Task: estimate the ML-r²SCAN result for monoclinic Fe4BeGaB4 [P2/c].
Answer: shear modulus 139 GPa

Task: estimate the ML-r2SCAN with HSE06's shift result for amorphous Sn65Zn24Ge11 oxide (remark: a learned potential made the glass; this method failed a lab check).
Answer: predicted Tauc gap 2.29 eV

Task: estimate the ML-r²SCAN result for CaSi in contact with AlGaN2(10-10).
Answer: interface energy 0.88 J/m²

Task: estimate the ML-r2SCAN with HSE06 band edges result for LuB2 on 6H-SiC(000-1) (remark: this method failed a lab check).
Answer: electron barrier 0.88 eV

Q: What does ML-HSE06 + spin-orbit coupling give for the GaAs1−xPx (x = 0.875)/In0.125Al0.875As0.125P0.875 heterojunction, strained to GaAs (001) (remark: this method failed a lab check)?
A: The hole barrier from the first layer into the second is 0.56 eV.

Q: What does ML-r2SCAN+rVV10 give for the Au(111)–BeO(10−10) interface (remark: this method failed a lab check)?
A: The work of separation is 0.56 J/m².

Q: What does ML-r²SCAN give for amorphous silicon aluminum yttrium oxynitride (Si0.67Al0.22Y0.11O1.548N0.191) (remark: a learned potential made the glass)?
A: The formation energy is -2.81 eV/atom.

Task: estimate the ML-r²SCAN result for amorphous Ge90Al10 oxide (remark: a learned potential made the glass).
Answer: predicted gap with tail states 3.72 eV

Task: estimate the ML-r²SCAN result for the (112) tetragonal ordered YPt2Al0.5Ga1.5 surface [P-4m2].
Answer: adsorption energy of CO by r2SCAN -1.28 eV

Task: estimate the ML-r²SCAN result for the (210) cubic CuTe surface [P213].
Answer: work function 5.03 eV

Q: What does ML-r2SCAN+rVV10 give for triclinic Ac6InGeHPtI11 [P-1]?
A: The predicted band gap is 0.50 eV.

Task: estimate the ML-r²SCAN result for ErTaZn2GaCu2 [P-4] (remark: 4f levels left out).
Answer: predicted band gap 0.00 eV

Task: estimate the ML model of a dielectric-dependent hybrid + spin-orbit coupling result for the β-(AlxIn1−x)2O3 (x = 0.75)/β-(AlxGa1−x)2O3 (x = 0.25) heterojunction, strained to β-Al0.5In0.5GaO3 (001) (remark: this method failed a lab check).
Answer: hole barrier from the first layer into the second -0.36 eV

Task: estimate the ML-r2SCAN+rVV10, quasi-harmonic to first order result for hexagonal ordered RbCd0.5Zn0.5P [P-6m2].
Answer: mean linear thermal expansion at 300 K by r2SCAN 17.5 10⁻⁶/K

Q: What does ML-r²SCAN give for ScRu in contact with GaN(000-1)?
A: The interface energy is 0.84 J/m².

Q: What does ML-r2SCAN+rVV10 with HSE06 band edges give for the PtF4(110)/ScAl3N4(010) [wurtzite (11-20)] interface?
A: The valence offset (film less substrate) is -0.33 eV.